Estimated by a model fitted to DFT

{"formula": "hafnon (hafnium silicate)", "case": "Ga(O)–N(O)", "xc": "surrogate HSE06 hybrid DFT", "binding energy (positive if they attract) (Ga_O(+1) + N_O(-1) → Ga_O–N_O(0)) [eV]": 2}
{"formula": "orthorhombic hafnia", "sg": "Pca2₁", "case": "W(Hf)–Cuᵢ", "xc": "estimated HSE06 hybrid DFT", "binding energy (positive if they attract) (W_Hf(-1) + Cu_i(-1) → W_Hf–Cu_i(-2)) [eV]": 1.13}
{"formula": "monoclinic zirconium dioxide", "case": "Ba(Zr)–F(O)", "xc": "surrogate HSE06 hybrid DFT", "binding energy (positive if they attract) (Fermi level at the host's own trapped hole's level) [eV]": 0.26}
{"formula": "wurtzite gallium nitride", "case": "Cd(Ga)–Hf(Ga)", "xc": "ML-estimated HSE06 hybrid DFT", "binding energy (positive if they attract) (Cd_Ga(0) + Hf_Ga(+1) → Cd_Ga–Hf_Ga(+1)) [eV]": 0.17}